ML estimates for materials that may not exist.

amorphous 60.1CaO·24.5Al2O3·15.4P2O5 was studied in ML-r2SCAN+rVV10 (remark: a learned potential made the glass), where its formation energy per atom equals -3.18 eV per atom.

amorphous Si94La6 oxynitride with 18% N was studied in ML-r2SCAN+rVV10 (remark: a learned potential made the glass), where its formation energy per atom equals -2.60 eV per atom.

a-Ga14Ge16As17Se53 was studied in ML-r2SCAN+rVV10 (remark: a learned potential made the glass), where its formation energy per atom equals -0.26 eV per atom.

Within ML-r2SCAN+rVV10, amorphous 35.7Al2O3·60.1ZrO2·4.2Nb2O5 (remark: a learned potential made the glass) is found to have a formation energy per atom of -3.39 eV per atom.